These calculated values have been blurred a little, so none is exact.

For tetragonal TeO₂(100) with a tetragonal SrO₂(001) overlayer, we find the approximate r2SCAN+rVV10 with HSE06 band edges conduction-band edge of SrO₂ above that of TeO₂ to be about 1.6 eV.
If you need the minimum energy found with respect to the nearest pair for charge 0 and defect–defect distance 4.54 Å for the (C_N–Ge_Ga) defect complex in GaN, approximate r2SCAN gives 0.4 eV.
In this work, the Eb (neutral defects, positive = bound) for the (Sr_Hf–Y_Hf) defect complex in polar orthorhombic HfO₂ (Pca2₁, No. 29) at the approximate HSE06 level is 0.82 eV.
Within approximate r2SCAN, the diffusion activation energy for the Nb–vacancy pair moving on the Cu sublattice in Cu comes to about 1.7 eV.
